A fitted model's guesses for known or invented materials.

Formula; Functional; Remark; Result
BaSn0.25Ti0.75O3/YInO3 on K0.5Ag0.5Ta0.75Sb0.25O3(001); an ML model of a dielectric-dependent hybrid with spin–orbit coupling; this method failed a lab check; conduction band offset (YInO3 relative to BaSn0.25Ti0.75O3) 1.49 eV
β-(AlxGa1−x)2O3 (x = 0.25)/β-(AlxIn1−x)2O3 (x = 0.75) interface, (010) orientation, at the in-plane lattice constant of β-Al0.25Ga1.75O3; an ML model of a dielectric-dependent hybrid with spin–orbit coupling; this method failed a lab check; conduction band offset (β-Al1.5In0.5O3 relative to β-Al0.5Ga1.5O3) 0.29 eV
PbTiO3/PbSnxTi1−xO3 (x = 0.25) interface, (001) orientation, at the in-plane lattice constant of K0.5Ag0.5NbO3; an ML model of a dielectric-dependent hybrid with spin–orbit coupling; this method failed a lab check; conduction band offset (PbSn0.25Ti0.75O3 relative to PbTiO3) 0.01 eV
SrZr0.25Ti0.75O3/Ba0.5Pb0.5HfO3 on NdScO3(001); an ML model of a dielectric-dependent hybrid with spin–orbit coupling; this method failed a lab check; conduction band offset (Ba0.5Pb0.5HfO3 relative to SrZr0.25Ti0.75O3) 0.81 eV
β-Al0.75Ga1.25O3/β-Al0.75In0.25GaO3 on β-Ga2O3(001); an ML model of a dielectric-dependent hybrid with spin–orbit coupling; this method failed a lab check; conduction band offset (β-Al0.75In0.25GaO3 relative to β-Al0.75Ga1.25O3) -0.20 eV
LaAl0.25In0.75O3/PbTiO3 on KNbO3(001); an ML model of a dielectric-dependent hybrid with spin–orbit coupling; this method failed a lab check; conduction band offset (PbTiO3 relative to LaAl0.25In0.75O3) -2.11 eV
β-(AlxGa1−x)2O3 (x = 0.375)/β-(AlxGa1−x)2O3 (x = 0.625) interface, (001) orientation, at the in-plane lattice constant of β-Ga2O3; an ML model of a dielectric-dependent hybrid with spin–orbit coupling; this method failed a lab check; conduction band offset (β-Al1.25Ga0.75O3 relative to β-Al0.75Ga1.25O3) 0.46 eV
β-Al0.25In0.25Ga1.5O3/β-(AlxGa1−x)2O3 (x = 0.75) interface, (−201) orientation, at the in-plane lattice constant of β-Al0.75In0.25GaO3; an ML model of a dielectric-dependent hybrid with spin–orbit coupling; this method failed a lab check; conduction band offset (β-Al1.5Ga0.5O3 relative to β-Al0.25In0.25Ga1.5O3) 1.06 eV
β-Al0.5In0.25Ga1.25O3/β-(AlxGa1−x)2O3 (x = 0.625) interface, (010) orientation, at the in-plane lattice constant of β-Al0.25In0.25Ga1.5O3; an ML model of a dielectric-dependent hybrid with spin–orbit coupling; this method failed a lab check; conduction band offset (β-Al1.25Ga0.75O3 relative to β-Al0.5In0.25Ga1.25O3) 1.01 eV
BaZrxTi1−xO3 (x = 0.5)/SrZrxGe1−xO3 (x = 0.75) interface, (001) orientation, at the in-plane lattice constant of SrTiO3; an ML model of a dielectric-dependent hybrid with spin–orbit coupling; this method failed a lab check; conduction band offset (SrZr0.75Ge0.25O3 relative to BaZr0.5Ti0.5O3) 1.69 eV
LaGaxSc1−xO3 (x = 0.75)/KTaO3 interface, (001) orientation, at the in-plane lattice constant of BaTiO3; an ML model of a dielectric-dependent hybrid with spin–orbit coupling; this method failed a lab check; conduction band offset (KTaO3 relative to LaGa0.75Sc0.25O3) -2.66 eV
KTa0.25Sb0.75O3/Ba0.5Pb0.5TiO3 on GdScO3(001); an ML model of a dielectric-dependent hybrid with spin–orbit coupling; this method failed a lab check; conduction band offset (Ba0.5Pb0.5TiO3 relative to KTa0.25Sb0.75O3) 0.88 eV
β-Al0.75In0.25GaO3/β-Al0.5In0.25Ga1.25O3 on β-Al0.25In0.5Ga1.25O3(010); an ML model of a dielectric-dependent hybrid with spin–orbit coupling; this method failed a lab check; conduction band offset (β-Al0.5In0.25Ga1.25O3 relative to β-Al0.75In0.25GaO3) -0.26 eV
Sr0.5Pb0.5ZrO3/LaYO3 on LaInO3(001); an ML model of a dielectric-dependent hybrid with spin–orbit coupling; this method failed a lab check; conduction band offset (LaYO3 relative to Sr0.5Pb0.5ZrO3) 1.89 eV
PbTiO3/KNbO3 interface, (001) orientation, at the in-plane lattice constant of PrScO3; an ML model of a dielectric-dependent hybrid with spin–orbit coupling; this method failed a lab check; conduction band offset (KNbO3 relative to PbTiO3) -0.39 eV
PbHfO3/PbTiO3 interface, (001) orientation, at the in-plane lattice constant of SrTiO3; an ML model of a dielectric-dependent hybrid with spin–orbit coupling; this method failed a lab check; conduction band offset (PbTiO3 relative to PbHfO3) -0.49 eV
β-Al0.25In0.25Ga1.5O3/β-Al1.5In0.5O3 on β-In0.5Ga1.5O3(010); an ML model of a dielectric-dependent hybrid with spin–orbit coupling; this method failed a lab check; conduction band offset (β-Al1.5In0.5O3 relative to β-Al0.25In0.25Ga1.5O3) 0.83 eV
LaGa0.5Lu0.5O3/Pb0.5Sr0.5GeO3 on AgTaO3(001); an ML model of a dielectric-dependent hybrid with spin–orbit coupling; this method failed a lab check; conduction band offset (Pb0.5Sr0.5GeO3 relative to LaGa0.5Lu0.5O3) -4.04 eV
PbHfO3/PbTiO3 interface, (001) orientation, at the in-plane lattice constant of LSAT; an ML model of a dielectric-dependent hybrid with spin–orbit coupling; this method failed a lab check; conduction band offset (PbTiO3 relative to PbHfO3) -0.45 eV
LaInO3/CaHfxSn1−xO3 (x = 0.25) interface, (001) orientation, at the in-plane lattice constant of YScO3; an ML model of a dielectric-dependent hybrid with spin–orbit coupling; this method failed a lab check; conduction band offset (CaHf0.25Sn0.75O3 relative to LaInO3) -0.23 eV
KTaxNb1−xO3 (x = 0.5)/AgTaxSb1−xO3 (x = 0.5) interface, (001) orientation, at the in-plane lattice constant of LaAl0.5Ga0.5O3; an ML model of a dielectric-dependent hybrid with spin–orbit coupling; this method failed a lab check; conduction band offset (AgTa0.5Sb0.5O3 relative to KTa0.5Nb0.5O3) 0.96 eV
Ba0.5Pb0.5Hf0.5Ti0.5O3/Ba0.5Sr0.5Zr0.25Hf0.75O3 on LaInO3(001); an ML model of a dielectric-dependent hybrid with spin–orbit coupling; this method failed a lab check; conduction band offset (Ba0.5Sr0.5Zr0.25Hf0.75O3 relative to Ba0.5Pb0.5Hf0.5Ti0.5O3) 1.39 eV
β-Al1.25In0.5Ga0.25O3/β-Ga2O3 interface, (−201) orientation, at the in-plane lattice constant of β-In0.5Ga1.5O3; an ML model of a dielectric-dependent hybrid with spin–orbit coupling; this method failed a lab check; conduction band offset (β-Ga2O3 relative to β-Al1.25In0.5Ga0.25O3) -0.77 eV
β-Al0.75In0.5Ga0.75O3/β-AlGaO3 interface, (−201) orientation, at the in-plane lattice constant of β-Al0.5Ga1.5O3; an ML model of a dielectric-dependent hybrid with spin–orbit coupling; this method failed a lab check; conduction band offset (β-AlGaO3 relative to β-Al0.75In0.5Ga0.75O3) 0.73 eV